## ZnB2SiAs4 (space group No. 121), Si on the B site, in the growth that favours it most
ML-r²SCAN with HSE06 band edges results
remark: further charges may be stable
formation energy with Fermi level at valence band top (charge -1): 3.5 eV